These calculated values have been blurred a little, so none is exact

4H-SiC, nearest-neighbor pair of a Sc atom occupying a Si site and Sc at a Si site by approximate HSE06 (remark: at or just beyond a band edge in HSE06) → ε(+1/0) − E_V 0.24 eV
wurtzite GaN (space group P63mc), Ga_i defect directly beside Sc substituting for Ga by approximate HSE06 (remark: Sc_Ga–Ga_i(+1) has rearranged away from the named sites) → pair binding energy (Sc_Ga(0) + Ga_i(+1) → Sc_Ga–Ga_i(+1)) 0 eV
α-quartz SiO2, Zr_Si substitution next to a sodium atom at an interstitial site by approximate HSE06 (remark: the host may rearrange around Zr_Si–Na_i(-1); the host may rearrange around Na_i(-1)) → equilibrium binding energy at the conduction band's bottom 0.49 eV
wurtzite AlN, Y-on-Al substitution with Ga occupying one Al site as its nearest neighbour by approximate HSE06 → binding energy (positive if they attract) (Ga_Al(0) + Y_Al(+1) → Ga_Al–Y_Al(+1)) -0.03 eV
monoclinic HfO2, Sr_Hf substitutional defect in the first coordination shell of Si substituting for Hf by approximate HSE06 (remark: some electrons of Si_Hf–Sr_Hf(-4) may be the host's own) → transition level above valence band (-2/-4) 5.44 eV
Al2O3, H atom at an interstitial site in the +1 charge state, corundum by approximate r2SCAN → migration barrier (in all three dimensions) 0.92 eV
m-ZrO2, F_O-Si_Zr complex by approximate HSE06 → binding energy (positive if they attract) (F_O(+1) + Si_Zr(0) → F_O–Si_Zr(+1)) 0.64 eV
rock-salt MgO, first-neighbour pair formed by an empty Mg lattice site and the Mg vacancy by approximate HSE06 → binding energy (positive if they attract) (v_Mg(-2) + v_Mg(-1) → v_Mg–v_Mg(-3)) 0.03 eV
HfZrO4 (space group Pc), complex of carbon in place of one oxygen atom and a carbon atom occupying an oxygen site, an ordered alloy by approximate HSE06 (remark: the host may rearrange around C_O–C_O(+8); C_O–C_O(+8) may not be converged; the host may rearrange around C_O–C_O(+6); C_O–C_O(+6) may not be converged; a level of C_O–C_O may be missing) → +8/+6 charge-state transition energy above the VBM 1.57 eV
A-La2O3, Zr_La-V_O complex by approximate HSE06 → thermodynamic charge transition level (+3/+2) from the valence band 4.47 eV
diamond cubic Si, complex of the Si monovacancy and one P atom in place of a host Si atom at nearest-neighbour separation by approximate HSE06 → binding energy (attraction positive) for P_Si(+1) + v_Si(-1) → P_Si–v_Si(0) 1.24 eV
cubic BN, single N vacancy with a single B vacancy as its nearest neighbour by approximate HSE06 → transition level above valence band (+2/+1) 0.64 eV
cassiterite (SnO2), N on O's site next to Sb on Sn's site by approximate HSE06 → binding energy (attraction positive) for N_O(0) + Sb_Sn(+1) → N_O–Sb_Sn(+1) 0.48 eV
diamond (C), H interstitial in the first coordination shell of H at an interstitial site by approximate HSE06 (remark: at or just beyond a band edge in HSE06) → ε(+2/0) − E_V 0.1 eV
bulk 2H-MoS2, complex of a Nb_Mo substitution and a P_S substitution by approximate HSE06 → ε(-1/-2) measured down from the conduction band edge 0.69 eV
Ge-I, one Sn atom in place of a host Ge atom as a nearest neighbour of substitutional Al on the Ge site by approximate HSE06 → binding energy (positive if they attract) (between neutral defects) -0.18 eV
β-Ga2O3, In on Ga's site next to Li on Ga's site by approximate HSE06 → complex binding energy with E_F at the conduction band's bottom 0.23 eV
zinc-blende GaAs, complex of indium at a gallium site and a silicon atom occupying an arsenic site by approximate HSE06 (remark: In_Ga–Si_As(0) may not be converged) → neutral complex dissociation energy 0.31 eV
InGaZnO4 (space group P2/m), missing O atom, an ordered alloy by approximate HSE06 → +2/0 thermodynamic level below the CBM 0.28 eV
cubic Y2O3, vacancy of Y next to interstitial H by approximate HSE06 → position of the -2/-4 level above the VBM 4.54 eV
rhombohedral perovskite LaAlO3, nearest-neighbor pair of substitutional Sr on the La sublattice and N at an O site by approximate HSE06 → binding energy (positive if they attract) (N_O(+3) + Sr_La(-1) → N_O–Sr_La(+2)) 0.41 eV
wurtzite ZnO, nearest-neighbour configuration of N on the O sublattice and substitutional Mg on the Zn site by approximate HSE06 → binding energy associated with Mg_Zn(0) + N_O(-1) → Mg_Zn–N_O(-1) -0.26 eV
ZnS (space group F-43m), Cu hopping via vacancies, zinc-blende, on Zn's site, paired with a vacancy of Zn, charge -2, unpaired electrons: 1 by approximate r2SCAN → migration barrier (in all three dimensions) 0.87 eV
TiSi2, interstitial He atom, C54 by approximate r2SCAN → migration barrier (in all three dimensions) 0.05 eV